Estimates for ideal, clean interfaces

According to ML-estimated r2SCAN+rVV10, Fm-3m NbC(100) on I41/a HfGeO4(001) (remark: this method failed a lab check: work of separation) has a W_sep of 0.79 J m-2.
According to ML-estimated r2SCAN+rVV10, B2 NdZn(110) grown on tetragonal PbTiO3(210) (remark: this method failed a lab check: work of separation) has a W_sep of 2.2 J m-2.
According to ML-estimated r2SCAN+rVV10, tetragonal TaP(001) grown on cubic Laves phase LuIr2(100) has a W_sep of 4.6 J m-2.
At the ML-estimated r2SCAN+rVV10 level, tetragonal BAsO4(100) grown on orthorhombic CaBr2(010) shows a W_sep of 0.65 J m-2.